Surrogate-model predictions

At the ML-estimated DFT-r2SCAN level, Co diffusing interstitially in gallium(III) phosphide (GaP) (+1 charge state) shows a migration barrier of 0.65 eV.
According to ML-predicted DFT-HSE06, the Ga–Ga complex (Ga_Si–Ga_N) in sinoite (disilicon dinitride oxide) has a binding energy (positive = bound) for neutral defects of 2.5 eV.
At the estimated DFT-HSE06 level, Al on Si's site next to Na on Si's site in alpha-quartz SiO2 (space group P3221) shows a binding energy (positive = bound) for Al_Si^{1-} + Na_Si^{2-} → (Al_Si-Na_Si)^{3-} of -0.99 eV.
According to ML-estimated DFT-HSE06, interstitial vanadium complexed with a Nb atom occupying a Hf lattice site in monoclinic hafnium dioxide has a binding energy (positive = bound) for Nb_Hf^{1-} + vanadium_i^{2-} → (Nb_Hf-vanadium_i)^{3-} of 0.29 eV.
According to ML-predicted DFT-HSE06, the O–Ga complex (O_i–Ga_i) in beta-gallia has a binding energy (positive = bound) for Ga_i^{3+} + O_i^{2-} → (Ga_i-O_i)^{1+} of 3.6 eV.
At the surrogate DFT-r2SCAN level, Bi diffusing interstitially in silicon (Si) (+1 charge state) shows a migration barrier of 1.19 eV.
At the ML-DFT-HSE06 level, the K–Re complex (K_i–Re_Al) in α-aluminium oxide (remark: shallow levels aren't counted) shows a (3+/2+) CTL above the VBM of 2.53 eV.
According to estimated DFT-HSE06, the Sn–C complex (Sn_Zn–C_O) in zinc(II) oxide (ZnO) has a binding energy (positive = bound) for C_O^{0} + Sn_Zn^{2+} → (C_O-Sn_Zn)^{2+} of 0.67 eV.
At the surrogate DFT-r2SCAN level, Mo migration by the interstitial mechanism in CdTe (space group F-43m) (zinc-blende, charge 0) shows a migration barrier of 0.82 eV.
At the estimated DFT-HSE06 level, N on C's site next to interstitial Be in C (space group Fd-3m) shows a binding energy (positive = bound) for N_C^{1+} + Be_i^{1+} → (N_C-Be_i)^{2+} of -0.8 eV.
At the ML-estimated DFT-r2SCAN level, Zn diffusing interstitially in β-silicon nitride (neutral) shows a migration barrier of 0.14 eV.
According to ML-DFT-HSE06, the S–F complex (S_N–F_N) in gallium(III) nitride (GaN) has a binding energy (positive = bound) for neutral defects of 0.69 eV.
According to ML-predicted DFT-HSE06, a vanadium atom occupying a Si lattice site complexed with a B atom occupying a Ge lattice site in zinc-blende SiGe (space group F-43m, No. 216) (ordered alloy structure) (remark: shallow levels aren't counted) has a (1-/2-) CTL above the VBM of 1.01 eV.
According to ML-DFT-HSE06, the H–Zn complex (H_i–Zn_Ti) in rutile titania (space group P4_2/mnm, No. 136) has a binding energy (positive = bound) for neutral defects of 2.78 eV.
At the ML-estimated DFT-HSE06 level, the F–Cu complex (F_i–Cu_Ge) in tetragonal germanium oxide shows a binding energy (positive = bound) for Cu_Ge^{0} + F_i^{1+} → (Cu_Ge-F_i)^{1+} of 1.01 eV.
According to estimated DFT-HSE06, Ag on Al's site next to Hf on Al's site in wurtzite AlN (space group P63mc) (remark: shallow levels aren't counted) has a (1+/0) CTL above the VBM of 0.73 eV.
At the ML-predicted DFT-HSE06 level, Si on Ga's site next to a vacancy of Zn in InGaZnO4 (space group P2/m) (an ordered alloy) shows a binding energy (positive = bound) for neutral defects of 2.4 eV.
At the ML-predicted DFT-HSE06 level, the C–W complex (C_i–W_In) in bixbyite indium sesquioxide (space group Ia-3, No. 206) shows a binding energy (positive = bound) for Fermi level at the conduction band minimum of 1.76 eV.
According to ML-predicted DFT-HSE06, migration of the Ba_La–Va_La pair in hexagonal lanthanum(III) oxide (-4 charge state) has a migration barrier of 1.92 eV.
At the surrogate DFT-r2SCAN level, Be diffusing interstitially in ordered zinc-blende InGaAs2 (neutral) shows a migration barrier of 0.86 eV.
According to ML-DFT-HSE06, the Ti–Fe complex (Ti_Si–Fe_Si) in 4H-silicon carbide (remark: shallow levels aren't counted) has a (1+/0) CTL above the VBM of 0.28 eV.
At the surrogate DFT-HSE06 level, the Cl–C complex (Cl_O–C_Cu) in dicopper oxide (Cu2O) (space group Pn-3m, No. 224) shows a binding energy (positive = bound) for C_Cu^{0} + Cl_O^{1+} → (C_Cu-Cl_O)^{1+} of 0.99 eV.
According to surrogate DFT-HSE06, F on S's site next to Fe on Mo's site in 2H-MoS2 (space group P63/mmc) (remark: shallow levels aren't counted) has a (0/1-) CTL above the VBM of 1.36 eV.
At the estimated DFT-HSE06 level, the Ni–In complex (Ni_Zr–In_Zr) in monoclinic zirconium oxide (space group P2_1/c, No. 14) shows a binding energy (positive = bound) for Fermi level at the host's own trapped hole's level of 0.41 eV.